Approximate values from a learned model for real and hypothetical materials (not calculations).

[ML-r2SCAN+rVV10] Ag3AsF6Br2 (C2/m): conduction-band effective mass = 0.45 mₑ